| formula | symmetry | theory | result |
|---|---|---|---|
| rhombohedral Y4SnTe5 | R-3m, rhombohedral | ML-r²SCAN+rVV10 | vm 2.36 km s⁻¹ |
| Pd4SiAl | R-3m | ML-r²SCAN | transverse elastic wave velocity vt 2.30 km s⁻¹ |
| orthorhombic Y2AlZn | Pbam, orthorhombic | ML-r²SCAN | lightness in the CIE L*a*b* color space 79.5 |
| orthorhombic LaPtAl3 | Pnma, orthorhombic | ML-r²SCAN | light transmittance τv of a 10 nm layer 24.0 % |
| tetragonal Sc3NiPt2 | P4/mmm, tetragonal | ML-r²SCAN | intensity reflection coefficient at 650 nm 58.3 % |
| orthorhombic Mn3FeIr2 | Cmmm, orthorhombic | ML-r²SCAN | spin polarization P of the electric current 26 % |
| monoclinic Rb2(OH)I | P21/m, monoclinic | ML-r²SCAN+rVV10 | F_vib(50 K) 74.5 meV atom⁻¹ |
| triclinic Sc3IrSb7 | P1, triclinic | ML-r²SCAN | cohesive energy with SOC 3.87 eV/atom |
| orthorhombic MnRhZn2 | Imma, orthorhombic | ML-r²SCAN | Young's modulus 160 GPa |
| rhombohedral Sr2PdPt4Si3 | R-3, rhombohedral | ML-r²SCAN | density of states at the Fermi level 0.431 per eV per atom |
| monoclinic La4N2TeSe2 | C2/m, monoclinic | ML-r²SCAN+rVV10 shifted to the HSE06 gap | birefringence value (Δn) at λ = 589 nm 0.232 |
| monoclinic Ti2TaZr8 | Cm, monoclinic | ML-r²SCAN | interband imaginary permittivity ε″ at 3 eV 16.3 |
| tetragonal Ba3Sc2O5Se | P4/mmm, tetragonal | ML-r²SCAN | F_vib(200 K) 27.7 meV atom⁻¹ |
| tetragonal Hf3ZnFePt5 | P4/mmm, tetragonal | ML-r²SCAN | max. atomic-sphere spin moment ms 3.06 μB |
| Nb2WMo2 | Cmcm | ML-r²SCAN | intensity reflection coefficient at 550 nm 57.8 % |
| Pt6Sn5 | P63/mmc | ML-r²SCAN | √⟨v_F²⟩ 7.38 ×10⁵ m/s |